Estimates, from a fitted model

For each compound: ML-estimated average volume per atom [Å³ per atom]; ML-estimated formation enthalpy [eV/atom]; ML-estimated modulus of rigidity [GPa]; ML-estimated Debye temperature Θ_D [K]
Ta4H2SO10: 11.8 -2.6 52 355
Ti2MnSnO6: 12.1 -2.7 58 445
Co4Rh: 11.8 -0.02 84 417
RbNiHC2S2N4 [P21/c]: 17.6 -0.07 9.5 230
Cd4MnGa2S6F4: 19.1 -1.5 23.7 256
ZnH2C2N3ClO: 12.8 -0.43 9.8 271
Na5P2InO8F2: 12.4 -2.5 30.6 427
Cu2P2H10TeBr2O11: 11.4 -1.2 15.7 301
NaBi2IrO6: 13.5 -1.2 37.6 279
H4WNBr6: 22 -0.52 6.0 142
CsTbZnS3: 27 -1.8 19.2 221
RbLi3P3O10F4: 13.2 -2.5 16.9 357
K4Rb2BiF9: 19.9 -2.8 13.2 235
Fe0.22Bi0.78CuTeO [P4/nmm]: 19.1 -0.64 20.9 182
PrBa2V3O11: 15.8 -3.0 27.4 318
SnSNClO: 22 -0.61 9.9 188
Mo3AsN: 13.3 -0.30 110 403
Na3ErSi2O7: 13.3 -3.0 41.6 482
Ta16FeH14S2: 11.1 -0.31 81 337
Na2ZnSnSe4 [Pc]: 27 -0.9 9.8 181
CaReH4BrO6: 13.2 -1.6 14.3 261
Mn0.97Nb0.03O2: 9.7 -1.9 95 653
VH6In2NO3: 11.2 -0.9 17.5 289
SrAlSbO: 23 -1.8 34.0 296